Crystal  Method  Remark  Static dielectric constant
amorphous Ta53Ti39Nb8 oxide  ML-r²SCAN  a learned potential made the glass  22.9
a-InGeS (atomic ratio In:Ge:S = 21:6:73)  ML-r²SCAN  a learned potential made the glass  11.3
a-Zr<sub>21.7</sub>Sn<sub>11.7</sub>O<sub>66.7</sub>  ML-r²SCAN  a learned potential made the glass  19.6
a-Hf<sub>19.3</sub>Ti<sub>14</sub>O<sub>66.7</sub>  ML-r²SCAN  a learned potential made the glass  22.8
amorphous Bi9As7Al4Se80  ML-r²SCAN  a learned potential made the glass  12.5
amorphous W75Sr16Pb9 oxide  ML-r²SCAN  a learned potential made the glass  11.1
a-Zr<sub>22.8</sub>Si<sub>4.2</sub>Al<sub>4.2</sub>Y<sub>3.5</sub>O<sub>65.4</sub>  ML-r²SCAN  a learned potential made the glass  18.6
a-B<sub>28.4</sub>La<sub>8.3</sub>Si<sub>2.8</sub>O<sub>60.6</sub>  ML-r²SCAN  a learned potential made the glass  8.2
amorphous Hf44Si26Zr24Al6 oxide  ML-r²SCAN  a learned potential made the glass  14.1
a-Si<sub>26.5</sub>Al<sub>9.8</sub>O<sub>55.4</sub>N<sub>8.3</sub>  ML-r²SCAN  a learned potential made the glass  5.23
a-Te<sub>13.5</sub>Bi<sub>7.6</sub>Ti<sub>7.6</sub>Sn<sub>5.9</sub>O<sub>65.4</sub>  ML-r²SCAN  a learned potential made the glass  22.0
a-Bi<sub>21.5</sub>Nb<sub>9.1</sub>B<sub>5.8</sub>O<sub>63.6</sub>  ML-r²SCAN  a learned potential made the glass  25.7
a-Te<sub>24.3</sub>Al<sub>10.9</sub>O<sub>64.9</sub>  ML-r²SCAN  a learned potential made the glass  14.7
amorphous Zr52Si33Fe15 oxide  ML-r²SCAN  a learned potential made the glass  13.6
a-Si<sub>24.8</sub>Al<sub>16.5</sub>O<sub>27</sub>N<sub>31.7</sub>  ML-r²SCAN  a learned potential made the glass  8.1
a-Hf<sub>25.5</sub>Si<sub>4.4</sub>La<sub>4.1</sub>O<sub>66</sub>  ML-r²SCAN  a learned potential made the glass  17.4
amorphous Zn52K34Nb14 oxide  ML-r²SCAN  a learned potential made the glass  11.7
a-In<sub>29.3</sub>Al<sub>7.7</sub>Zn<sub>3.7</sub>O<sub>59.3</sub>  ML-r²SCAN  a learned potential made the glass  14.6
a-Hf<sub>27.9</sub>Si<sub>3.7</sub>Y<sub>2</sub>O<sub>66.3</sub>  ML-r²SCAN  a learned potential made the glass  17.1
a-Si<sub>22.2</sub>Ba<sub>5</sub>B<sub>4.7</sub>Ti<sub>3.9</sub>O<sub>64.2</sub>  ML-r²SCAN  a learned potential made the glass  6.44
amorphous W57Sn22Hf21 oxide  ML-r²SCAN  a learned potential made the glass  11.3
a-BCN:H (29 at.% B, 15 at.% C, 15 at.% N and 41 at.% H, 1.753 g/cc)  ML-r²SCAN  a learned potential made the glass  5.07
a-CoBH (atomic ratio Co:B:H = 25:70:5, 2.924 g/cc)  ML-r²SCAN  a learned potential made the glass  17.1
a-Sn<sub>20.2</sub>Zn<sub>10.3</sub>Ga<sub>4.2</sub>In<sub>3.4</sub>O<sub>62</sub>  ML-r²SCAN  a learned potential made the glass  14.5